Surrogate-model predictions

ML-predicted HSE06 run on monoclinic Ga2O3, Ba_Ga-Ga_i complex (remark: shallow levels aren't counted) finished: ε(+2/0) − E_V = 4.04 eV
surrogate HSE06 run on 2H-MoS2 (space group P63/mmc), Li on Mo's site next to Zn on Mo's site (remark: shallow levels aren't counted) finished: 0/-1 ionization level above the VBM = 0.18 eV
ML-estimated HSE06 run on tetragonal SrTiO3, interstitial Cr next to interstitial Cu (remark: shallow levels aren't counted) finished: transition level above valence band (+5/+4) = 1.39 eV
surrogate HSE06 run on diamond-cubic Ge (space group Fd-3m), complex of bismuth substituting for germanium and a potassium interstitial (remark: shallow levels aren't counted) finished: thermodynamic charge transition level (+2/0) from the valence band = 0.62 eV
ML-estimated HSE06 run on zinc-blende GaAs, Cu_Ga-Fe_i pair (remark: shallow levels aren't counted) finished: E(0/-1) − E_VBM = 0.36 eV
ML-estimated HSE06 run on alpha-Al2O3 (space group R-3c), nearest-neighbor pair of a Fe_i interstitial and substitutional As on the Al sublattice (remark: shallow levels aren't counted) finished: +2/+1 ionization level above the VBM = 3.4 eV
surrogate HSE06 run on Hf0.5Zr0.5O2 in hafnia's polar orthorhombic form, with Hf and Zr in alternate (001) planes, complex of indium substituting for zirconium and tungsten replacing a hafnium atom (remark: shallow levels aren't counted) finished: E(-4/-5) − E_VBM = 5.43 eV
ML-predicted HSE06 run on zinc-blende InP (space group F-43m), Mo substituting for In beside As at an In site (remark: shallow levels aren't counted) finished: +1/0 level, VBM-referenced = 1.13 eV
ML-predicted HSE06 run on rhombohedral LaAlO3, chlorine atom occupying an oxygen site beside a beryllium atom occupying an aluminum site (remark: shallow levels aren't counted) finished: thermodynamic charge transition level (+1/0) from the valence band = 0.6 eV
ML-estimated HSE06 run on wurtzite AlN, one Br atom in place of a host N atom as a nearest neighbour of O at a site normally held by N (remark: shallow levels aren't counted) finished: transition level above valence band (+3/+1) = 3.62 eV
estimated HSE06 run on InGaZnO4 (space group P2/m), Li on In's site next to Sn on In's site, an ordered alloy (remark: shallow levels aren't counted) finished: ε(+2/+1) − E_V = 0.01 eV
ML-predicted HSE06 run on HfO2 (space group Pca21), I occupying one O site with a single Ta atom replacing Hf as its nearest neighbour (remark: shallow levels aren't counted) finished: energy of the -1/-2 transition above the valence band top = 5.01 eV